AlF6InSr (P312), 300 K / ML-r2SCAN / heat-capacity-weighted anharmonic phonon linewidth as a percentage of frequency: 7.90
As2CaCo2O8 (P2_1/m), 300 K / ML-r2SCAN+U / heat-capacity-weighted anharmonic phonon linewidth as a percentage of frequency: 3.76
O8P2Rb3Tm (P2_1/m), 300 K / ML-r2SCAN / heat-capacity-weighted anharmonic phonon linewidth as a percentage of frequency: 3.29
H26C14SNO8 (Pmm2), 300 K / ML-r2SCAN / heat-capacity-weighted anharmonic phonon linewidth as a percentage of frequency: 6.13
F9O7SnY7 (P-1), 300 K / ML-r2SCAN / heat-capacity-weighted anharmonic phonon linewidth as a percentage of frequency: 3.23
Ba6Hf2Sc2PaBiO18 (P-1), at 300 K / ML-r2SCAN / heat-capacity-weighted anharmonic phonon linewidth as a percentage of frequency: 3.48
KLaSiO4 (P21), at 300 K / ML-r2SCAN+rVV10 / heat-capacity-weighted anharmonic phonon linewidth as a percentage of frequency: 2.84
Sr3LuRhSe6 (P21), at 300 K / ML-r2SCAN / heat-capacity-weighted anharmonic phonon linewidth as a percentage of frequency: 1.82
Mg2N3Nb (Cmc2_1), 300 K / ML-r2SCAN / heat-capacity-weighted anharmonic phonon linewidth as a percentage of frequency: 0.73
ordered Mg0.5Zn0.5As2 (P222_1), 300 K / ML-r2SCAN / heat-capacity-weighted anharmonic phonon linewidth as a percentage of frequency: 1.09
Mo2NaO8Pr (P4/nnc), 300 K / ML-r2SCAN / heat-capacity-weighted anharmonic phonon linewidth as a percentage of frequency: 3.46
Al2F2O4Si (Pnnm), 300 K / ML-r2SCAN / heat-capacity-weighted anharmonic phonon linewidth as a percentage of frequency: 0.74